## HgxZn1−xSe (x = 0.1875)/GaAs1−xPx (x = 0.1875) heterostructure, strained to InP (001)
ML-HSE06 + SOC results
remark: this method failed a lab check
hole barrier from the first layer into the second: -0.7 eV

## Y4Ta2MnAgTe9 (space group #47)
ML-r²SCAN+rVV10 results
plasma frequency: 2.1 eV

## HfSn deposited on a-ZrO2
ML-DFT (r2SCAN) results
remark: a learned potential made the glass; this method failed a lab check
effective work function: 3.7 eV

## Rb2GeTeS2 (space group #12)
ML-r²SCAN+rVV10 results
estimated band gap: 1.8 eV

## cubic Mo3Ge(100)/hexagonal AlN(10-10) Schottky contact
ML-r²SCAN+rVV10 with HSE06 band edges results
remark: this method failed a lab check
electron barrier: 2.6 eV

## NaLiGeWO5 (space group Cmc21), at 300 K
ML-DFT (r2SCAN) results
isotopically pure lattice thermal conductivity: 5 W/(m K)

## samarium bismuth oxide Sm8Bi3O8 (space group #12), (401) surface
ML-DFT (r2SCAN) results
work function: 3.1 eV

## CsCl-type ThTe(110)/SiO2(001) (I-42d) Schottky contact
ML-r²SCAN+rVV10 with HSE06 band edges results
remark: this method failed a lab check
electron barrier: 2.5 eV